rhombohedral MnO₂₄Sb₆Sn₂Ti₃ [R3] by ML-r2SCAN+U => distance to the next conduction band of its spin 0.2 eV
cubic Ag₂CrCsF₆ [Fm3̄m] by ML-r2SCAN+U => distance to the next conduction band of its spin 1.4 eV
monoclinic EuF₇MgW [P2₁/c] by ML-r2SCAN+U => distance to the next conduction band of its spin 0.1 eV
triclinic Cr₂CuO₈Sr [P1̄] by ML-r²SCAN => distance to the next conduction band of its spin 0.9 eV
triclinic Cu₂Na₂NpSe₄ [P1̄] by ML-r2SCAN+rVV10 => distance to the next conduction band of its spin 0.0 eV
triclinic Ac₃Mn₃NbS₁₈Ta₂ [P1] by ML-r2SCAN+U => distance to the next conduction band of its spin 0.1 eV
Na2SrNpI8 [P-1] by ML-r2SCAN+rVV10 => distance to the next conduction band of its spin 0.0 eV
C4H4CrN4O6 [Pmna] by ML-r2SCAN+rVV10 => distance to the next conduction band of its spin 0.0 eV